# Neural-network predictions for known or invented materials

Compound; Method; Remark; Formation energy [eV/atom]
non-crystalline gallium-germanium-tellurium (56 at.% Ga, 6 at.% Ge and 38 at.% Te); ML-r2SCAN+rVV10; a learned potential made the glass; -0.14
amorphous Sn46In30Si24 oxide; ML-r2SCAN+rVV10; a learned potential made the glass; -2.03
non-crystalline indium-hydrogen (62 at.% In and 38 at.% H, ρ = 2.102 g/cm³); ML-r2SCAN+rVV10; a learned potential made the glass; 0.06
amorphous Zr67C19H14 at 2.496 g/cm³; ML-r2SCAN+rVV10; a learned potential made the glass; -0.20
amorphous Fe33Co27Ni32P8; ML-DFT-r2SCAN; a learned potential made the glass; -0.03
amorphous Zn64In19Sn17 oxide; ML-r2SCAN+rVV10; a learned potential made the glass; -1.64
non-crystalline Al-Hf-Y-O (cation ratio Al:Hf:Y = 66:20:14); ML-r2SCAN+rVV10; a learned potential made the glass; -3.44
non-crystalline In-Zn-Hf-O (cation ratio In:Zn:Hf = 52:43:5); ML-r2SCAN+rVV10; a learned potential made the glass; -1.81
amorphous Co73Hf17Zr10; ML-DFT-r2SCAN; a learned potential made the glass; -0.08
non-crystalline germanium-silicon-tellurium-sulfur (13 at.% Ge, 19 at.% Si, 43 at.% Te and 25 at.% S); ML-r2SCAN+rVV10; a learned potential made the glass; -0.19
non-crystalline IGZO (Zn:Ga:In = 52:25:23); ML-r2SCAN+rVV10; a learned potential made the glass; -1.72
non-crystalline germanium-silicon-antimony-phosphorus (15 at.% Ge, 8 at.% Si, 67 at.% Sb and 10 at.% P); ML-r2SCAN+rVV10; a learned potential made the glass; 0.16